Machine-learning estimates, not calculations

Pd₂₀Te₇ (112̄0) (R3̄)/La₂O₃ (0001) (P3̄m1) was studied in ML-predicted r²SCAN+rVV10 (remark: this method failed a lab check: work of separation), where its work of interfacial separation equals 0.85 J/m².
Within ML-predicted r²SCAN+rVV10, Co₂B (101) (I4/mcm)/Cu₂MgSiS₄ (010) (Pmn2₁) (remark: this method failed a lab check: work of separation) is found to have a work of interfacial separation of 1.32 J/m².
Within ML-predicted r²SCAN+rVV10, SmRh (100) (Pm3̄m)/TaAs (101) (I4₁md) is found to have a work of interfacial separation of 3.82 J/m².
HfIr₃ (111) (Pm3̄m)/RuGa₂ (010) (Fddd) was studied in ML-predicted r²SCAN+rVV10 (remark: this method failed a lab check: work of separation), where its work of interfacial separation equals 4.08 J/m².
Within ML-predicted r²SCAN+rVV10, Zr₅Si₃ (101̄0) (P6₃/mcm)/NbIr (100) (P4/mmm) is found to have a work of interfacial separation of 5.17 J/m².
ZrN (100) (Fm3̄m)/CaS (100) (Fm3̄m) was studied in ML-predicted r²SCAN+rVV10 (remark: this method failed a lab check: work of separation), where its work of interfacial separation equals 0.69 J/m².
Within ML-predicted r²SCAN+rVV10, F-43m InSb(110) on Pm-3m TlBr(110) is found to have a work of interfacial separation of 0.28 J/m².
Within ML-predicted r²SCAN+rVV10, Th (100) (Fm3̄m)/IrSi (011) (Pnma) is found to have a work of interfacial separation of 3.71 J/m².
TaB₂ (0001) (P6/mmm)/NbSe₂ (0001) (P6₃/mmc) was studied in ML-predicted r²SCAN+rVV10, where its work of interfacial separation equals 2.5 J/m².
IrGe₄ (0001) (P3₁21)/NaI (100) (Fm3̄m) was studied in ML-predicted r²SCAN+rVV10 (remark: this method failed a lab check: work of separation), where its work of interfacial separation equals 0.31 J/m².
Within ML-predicted r²SCAN+rVV10, Zr₂Ni (110) (I4/mcm)/Co (111) (Fm3̄m) is found to have a work of interfacial separation of 4.13 J/m².
Within ML-predicted r²SCAN+rVV10, Co₂MnAl (110) (Fm3̄m)/La₂BiO₂ (103) (I4/mmm) is found to have a work of interfacial separation of 1.75 J/m².
Within ML-predicted r²SCAN+rVV10, SrRuO₃ (010) (Pnma)/Y₂MoO₆ (100) (C2/c) (remark: this method failed a lab check: work of separation) is found to have a work of interfacial separation of 1.27 J/m².
Within ML-predicted r²SCAN+rVV10, Pmn21 Cu2CdGeS4(010) on R-3 SbI3(0001) is found to have a work of interfacial separation of 0.25 J/m².
R-3m SrZrN2(10-14) on Pa-3 SrN2O6(100) was studied in ML-predicted r²SCAN+rVV10, where its work of interfacial separation equals 0.6 J/m².
FeCo (110) (Pm3̄m)/CdS (101̄0) (P6₃mc) was studied in ML-predicted r²SCAN+rVV10 (remark: this method failed a lab check: work of separation), where its work of interfacial separation equals 1.56 J/m².
Im-3m W(110) on R-3c LaCuO3(11-20) was studied in ML-predicted r²SCAN+rVV10, where its work of interfacial separation equals 4.6 J/m².
Within ML-predicted r²SCAN+rVV10, P42/mnm MnO2(100) on Fm-3m GeTe(100) is found to have a work of interfacial separation of 0.9 J/m².
Within ML-predicted r²SCAN+rVV10, CaHBr (001) (P4/nmm)/CaGe₂O₅ (010) (P1̄) is found to have a work of interfacial separation of 0.39 J/m².
Cs (110) (Im3̄m)/CuAu (001) (P4/mmm) was studied in ML-predicted r²SCAN+rVV10, where its work of interfacial separation equals 1.04 J/m².
Within ML-predicted r²SCAN+rVV10, Im-3m Ta(110) on P4/mbm Mo3B2(201) is found to have a work of interfacial separation of 5.21 J/m².
Within ML-predicted r²SCAN+rVV10, MgO (100) (Fm3̄m)/TmN (100) (Fm3̄m) is found to have a work of interfacial separation of 0.64 J/m².
Within ML-predicted r²SCAN+rVV10, FeCo (110) (Pm3̄m)/ZnCr₂O₄ (100) (Fd3̄m) (remark: this method failed a lab check: work of separation) is found to have a work of interfacial separation of 2.33 J/m².
RbHoSe₂ (101̄1) (R3̄m)/Ca₂SiO₄ (100) (Pnma) was studied in ML-predicted r²SCAN+rVV10, where its work of interfacial separation equals 0.76 J/m².